ML estimates for known or invented materials (not simulated directly):

Calculations on the F-43m BAs(110)/Pm-3m LaAlO3(110) interface, coincidence cell 2 with ML-r2SCAN+rVV10 with HSE06 band edges yield a valence offset (film less substrate) of 3.89 eV. Calculations on Sc2Rh12Ge7 in P-3, No. 147 with ML-DFT (r2SCAN) yield a plasma frequency of 2.16 eV.